Crystal  Space group  System  Theory  Remark  Result
ordered ZnTe₀.₅Se₀.₅  Cm  Al dopant on a Zn site (Al_Zn), in the growth limit that most favours this defect  ML-r2SCAN+rVV10 with HSE06 band edges  further charges may be stable  formation energy with Fermi level in mid gap 0.18 eV
trigonal Ba₅Ta₄O₁₅(0001)/tetragonal Ca₄As₂O(001), fit 2  -  -  ML-r2SCAN+rVV10 with HSE06 band edges  -  valence offset (film less substrate) -3.73 eV
La₂AlC₂  I4/mmm  -  ML-GGA-PBEsol  -  bulk modulus 90 GPa
MgMnNi₂C  P4/mmm  -  ML-r2SCAN meta-GGA  -  formation energy -0.08 eV per atom
HfPS  Immm  -  ML-r2SCAN meta-GGA  -  formation energy -1.43 eV per atom
Li₃Mg₂RuO₆ (110)  C2/m  from the bulk band edges  ML-HSE06 hybrid DFT  -  ionization potential 5.93 eV
Y₂Cu(SO₄)₂(TeO₃)₂  P-1  at T = 300 K  ML-r2SCAN meta-GGA  -  isotopically pure lattice thermal conductivity 2.26 W/(m K)
InP/AlGaSb (Al content 81.25%) interface on a (001) GaSb substrate  -  -  ML-HSE06 + spin-orbit coupling  this method failed a lab check  hole barrier from the first layer into the second -0.52 eV
zirconium orthosilicate (ZrSiO₄)  I4₁/a  F dopant on an O site (F_O)  ML-r2SCAN with HSE06 band edges  further charges may be stable  transition level above valence band (+1/0) 4.92 eV
CuAl₂(SeO₃)₄  P2₁/c  -  ML-r2SCAN+U  without LO-TO splitting  highest zone-center phonon frequency 911 cm⁻¹
monolayer phosphorene on IrO2(110)  -  -  ML-r2SCAN+rVV10  -  unrelaxed work of separation 2.65 J/m²
strontium chromite (SrCrO₃)  Pm-3m  (210) slab  ML-r2SCAN meta-GGA  -  surface energy 1.13 J/m²
Mn₄GeS₂  C2/m  -  ML-r2SCAN meta-GGA  -  bulk modulus 41.4 GPa
Ba₂GeP₂ (001)  P2₁/c  from the bulk band edges  ML-r2SCAN+rVV10  -  ionization potential 3.10 eV
C₈H₁₀Br₂SiN₄O₂ (110)  C2/c  from the bulk band edges  ML-HSE06 hybrid DFT  -  ionization potential 6.49 eV
amorphous yttrium-niobium (52 at.% Y and 48 at.% Nb, ρ = 2.778 g/cm³)  -  -  ML-r2SCAN meta-GGA  a learned potential made the glass  static dielectric constant 17.0
Ru3Te5  Pmn21  -  ML-r2SCAN+rVV10  -  formation energy -0.28 eV per atom
Rh(110)/single-layer GaTe  -  -  ML-r2SCAN+rVV10  -  unrelaxed work of separation 1.67 J/m²
ScMnAl (001)  Amm2  -  an ML model of the study of adsorption in HSE06+D4 (starting from r2SCAN's structures)  -  adsorption energy of F by HSE06+D4 -2.52 eV
cubic CeO₂(110)/trigonal Ho₂O₂Se(0001) interface  -  -  ML-r2SCAN+rVV10  this method failed a lab check  work of separation 1.80 J/m²
orthorhombic InBr(110)/orthorhombic LaBO₃(101)  -  -  ML-r2SCAN+rVV10 with HSE06 band edges  -  valence offset (film less substrate) 3.08 eV
Co₃Fe₂GaO₉  Cc  -  ML-r2SCAN+U, with HSE06's ε∞  -  static dielectric constant 12.7
Ru₂Pd₃Sb₅  P2₁/c  -  ML-r2SCAN+rVV10  -  formation energy -0.36 eV per atom
LiBi₃Ni₄ (310)  Pm-3m  -  ML-r2SCAN meta-GGA  -  surface energy 0.53 J/m²
SrCuGe₄O₁₀  P4/ncc  Sr vacancy diffusion, ion charge: 2, path: the easiest  ML-r2SCAN on a learned potential's paths  -  migration barrier 2.96 eV
Al₂H₆  Pna2₁  -  ML-r2SCAN+rVV10  -  hole mass 1.14 m_e
Ni(111) on LaGaO₃(010)  -  -  ML-r2SCAN+rVV10 with HSE06 band edges  -  electron barrier 2.88 eV
Na2SrP2S6·8H2O  C2/c  -  ML-r2SCAN+rVV10  -  hole mass 10.0 m_e
Ca₄Be₃ZnI₄N₄  Pbca  -  ML-r2SCAN+rVV10  -  hole mass 4.4 m_e
amorphous Ta₂H₃ (ρ = 2.053 g/cm³)  -  -  ML-r2SCAN+rVV10  a learned potential made the glass  Young's modulus 167 GPa
Y₈Te₄S₃ (101)  C2/m  -  ML-r2SCAN+rVV10  -  surface energy 0.75 J/m²
BaTeS₃  Pnma  S self-interstitial (Sᵢ), in the growth limit that most favours this defect  ML-r2SCAN+rVV10 with HSE06 band edges  further charges may be stable  formation energy with Fermi level in mid gap 0.87 eV